Learned estimates of DFT results for known or invented materials (not simulated directly).

RuSiP3 (Pnma, orthorhombic), Te atom occupying a P lattice site (Te_P), at the chemical potential limit most favorable to the defect by ML-r2SCAN with HSE06 band edges (remark: further charges may be stable) -> defect formation energy ΔH_D,q (q = +1, E_F = E_V) 0.38 eV
CaTi2O5 (Pbam, orthorhombic), H interstitial (H_i), at the chemical potential limit most favorable to the defect by ML-r2SCAN with HSE06 band edges (remark: further charges may be stable) -> defect formation energy ΔH_D,q (q = +1, E_F = E_V) -2.06 eV
Bi2Te3 (C2/m, monoclinic), Sb atom occupying a Te lattice site (Sb_Te), at the chemical potential limit most favorable to the defect by ML-r2SCAN+rVV10 with HSE06 band edges (remark: further charges may be stable) -> defect formation energy ΔH_D,q (q = +1, E_F = E_V) 0.58 eV
LiTa3O8 (C2/c, monoclinic), H interstitial (H_i), at the chemical potential limit most favorable to the defect by ML-r2SCAN with HSE06 band edges (remark: further charges may be stable) -> defect formation energy ΔH_D,q (q = +1, E_F = E_V) -2.74 eV
MgAl2S4 (R-3m), Co on Mg's site, in the growth that favours it most by ML-r2SCAN+rVV10 with HSE06 band edges (remark: further charges may be stable) -> defect formation energy ΔH_D,q (q = +1, E_F = E_V) -0.58 eV
BaSrZn2O2Se2 (P3m1), Gd on Ba's site, in the growth that favours it most by ML-r2SCAN with HSE06 band edges (remark: further charges may be stable) -> defect formation energy ΔH_D,q (q = +1, E_F = E_V) -1.67 eV
KAg2NbS4 (Ama2, orthorhombic), antisite Nb on the Ag sublattice (Nb_Ag), at the chemical potential limit most favorable to the defect by ML-r2SCAN+rVV10 with HSE06 band edges (remark: further charges may be stable) -> defect formation energy ΔH_D,q (q = +1, E_F = E_V) 1.60 eV
GeS2 (P21/c, monoclinic), Al atom occupying a Ge lattice site (Al_Ge), at the chemical potential limit most favorable to the defect by ML-r2SCAN+rVV10 with HSE06 band edges (remark: further charges may be stable) -> defect formation energy ΔH_D,q (q = +1, E_F = E_V) 1.03 eV
CdV2Se6 (C2/m, monoclinic), Cd vacancy (Vac_Cd), at the chemical potential limit most favorable to the defect by ML-r2SCAN with HSE06 band edges (remark: further charges may be stable) -> defect formation energy ΔH_D,q (q = +1, E_F = E_V) 0.90 eV
In4Sn3O12 (P1, triclinic), Cl atom occupying an O lattice site (Cl_O), at the chemical potential limit most favorable to the defect by ML-r2SCAN with HSE06 band edges (remark: further charges may be stable) -> defect formation energy ΔH_D,q (q = +1, E_F = E_V) -0.93 eV
Be2Sn2As3P (C2, monoclinic), As vacancy (V_As), at the chemical potential limit most favorable to the defect by ML-r2SCAN+rVV10 with HSE06 band edges (remark: further charges may be stable) -> defect formation energy ΔH_D,q (q = +1, E_F = E_V) 1.28 eV
Ca4MgSn2N6 (Fddd, orthorhombic), N vacancy (V_N), at the chemical potential limit most favorable to the defect by ML-r2SCAN with HSE06 band edges (remark: further charges may be stable) -> defect formation energy ΔH_D,q (q = +1, E_F = E_V) -0.41 eV